{"formula": "aluminum lanthanum zirconium yttrium oxynitride glass (La/(Al+La+Zr+Y) = 0.3, Zr/(Al+La+Zr+Y) = 0.08, Y/(Al+La+Zr+Y) = 0.07, N/(N+O) = 0.33)", "xc": "ML-r2SCAN+rVV10", "remark": "a learned potential made the glass", "tensile modulus [GPa]": 115}